Wherever a method is named below, the value is a machine-learned estimate of what it would give, not a calculation or measurement. Some random noise has been added.

If you need the work of separation after relaxation for the Cu (111)/B-terminated NbB2 (0001) (aluminium diboride structure) stack with 9.3 atoms/nm² of N between the layers (remark: not checked against measurements), estimated DFT (r2SCAN) gives 1.1 J/m².
For the relaxed work of adhesion of a film of Sn (100) on PdCoO2 (01-12) (delafossite structure) with a sheet density of 3.9e14 B atoms per cm² at the interface (remark: this method has passed no lab check, and failed one on pairs that react), estimated r²SCAN+rVV10 yields 1.41 J/m².
When a dopant-vacancy complex of composition Se2Ge2V in Si (silicon) is treated with estimated hybrid DFT (HSE06), the total binding energy (neutral cluster relative to all its separate neutral parts, positive if bound) is 6.14 eV.
As for a H–Co defect pair (H_{i}–Co_{i}) in anatase titanium(IV) oxide, the binding energy for neutral defects (positive if bound) with estimated hybrid DFT (HSE06) comes out at about 0.7 eV.
The estimated DFT (r2SCAN) number for the interfacial segregation energy of the F interstitial in the interfacial region of Sc3RuC4/Si (110) (remark: an idealized interface) is -2.5 eV.
Next is interstitial Ru next to interstitial Ta in tetragonal SrTiO3 (I4/mcm), where estimated hybrid DFT (HSE06) puts the pair binding energy (energy cost of separating the pair) for neutral defects at 1.54 eV.
The estimated hybrid DFT (HSE06) result for the incremental binding energy (separate cluster and interstitial minus the combined complex, all neutral) of an interstitial Na atom added to the Bi4V complex in germanium (Ge) is 1.2 eV.
The predicted total binding energy (neutral cluster relative to all its separate neutral parts, positive if bound) for the vacancy-centred GaSe2V cluster in diamond-cubic germanium, using estimated hybrid DFT (HSE06), is 5.17 eV.
Evaluating the film-substrate work of separation (including relaxation, with the impurity remaining on the surface where it is more stable) for Al (111)/MgB-terminated MgB2 (10-14) (aluminium diboride structure) with Si at 1/4 monolayer coverage between film and substrate (remark: not checked against measurements) with estimated DFT (r2SCAN) gives about 1.68 J/m².
The estimated hybrid DFT (HSE06) functional places the E_b (positive means attraction) for neutral defects for indium substituting for tin adjacent to lanthanum substituting for tin in α-tin(II) oxide at 0.28 eV.
